Estimated by a model fitted to DFT

Calculations on Mo (100) on top of TiO2 (112) (I41/amd) with ML-r²SCAN+rVV10 (remark: this method failed a lab check: work of separation) yield a work of interfacial separation of 2.02 J/m^2. Calculations on TaO2 (101) on top of LaNi2 (111) with ML-r²SCAN+rVV10 yield a work of interfacial separation of 1.8 J/m^2. Calculations on the Ir (001)/MgTiO3 (10−14) interface with ML-r²SCAN+rVV10 (remark: this method failed a lab check: a work of adhesion's change between two substrates) yield a work of separation (WoS) of 1.3 J/m^2. With ML-r²SCAN+rVV10, we obtain for TaS2 (0001) on top of YGe (111) a work of interfacial separation of 1.52 J/m^2.